Predictions of a model fitted to DFT for materials that may not exist:

When Sc4Zr2Mg2Te9S3 in P-31m, no. 162 is calculated with ML-r2SCAN+rVV10, the phonon free energy at 1000 K is -430 meV per atom.
We ran ML-r²SCAN on LiTbCN2Cl2 in P21/m and found that its phonon free energy at 1000 K is -253 meV per atom.
We ran ML-r2SCAN+rVV10 on KAsS2 in C2/c and found that its phonon free energy at 1000 K is -416 meV per atom.
We ran ML-r2SCAN+U on Sc2Ga3Y3O12 in Ia-3d, no. 230 and found that its phonon free energy at 1000 K is -204 meV per atom.